* CuSm3GeS7 (space group P6_3, #173): ML-r2SCAN+rVV10 phonon free energy at 200 K 17.4 meV per atom
* YInS3 (space group R3c): ML-r2SCAN phonon free energy at 200 K 12.0 meV per atom
* Pb5Ru2O9Br2 (space group P63/mmc): ML-r2SCAN phonon free energy at 200 K 22.9 meV per atom
* YKS2O8 (space group C2/c, #15): ML-r2SCAN phonon free energy at 200 K 77.6 meV per atom
* SrAg5 (space group P6/mmm): ML-r2SCAN phonon free energy at 200 K -21.2 meV per atom
* ZnMg3BSe5 (space group P-43m, #215): ML-r2SCAN+rVV10 phonon free energy at 200 K 16.1 meV per atom
* Nd2NiGeO6 (space group P21/c): ML-r2SCAN+U phonon free energy at 200 K 52.1 meV per atom
* Zn3WN4 (space group Pmn21): ML-r2SCAN phonon free energy at 200 K 56.7 meV per atom
* Co4ZnO8 (space group R-3m, #166): ML-r2SCAN+U phonon free energy at 200 K 74.8 meV per atom
* IrPtBr7 (space group C222, #21): ML-r2SCAN+rVV10 phonon free energy at 200 K -7.3 meV per atom
* Na2CsSbSe4 (space group I-42m, #121): ML-r2SCAN phonon free energy at 200 K -15.9 meV per atom
* Sr3CaPdO6 (space group P1): ML-r2SCAN phonon free energy at 200 K 41.6 meV per atom
* PtNa2O2 (space group Cmc2_1, #36): ML-r2SCAN phonon free energy at 200 K 39.3 meV per atom
* K(C2H5O2N)(NO3) (space group Cc, #9): ML-r2SCAN phonon free energy at 200 K 168.9 meV per atom
* MnAsO3 (space group Pnma): ML-r2SCAN+U phonon free energy at 200 K 51.3 meV per atom
* KSi2AsH3S2O3 (space group P1, #1): ML-r2SCAN+rVV10 phonon free energy at 200 K 105.7 meV per atom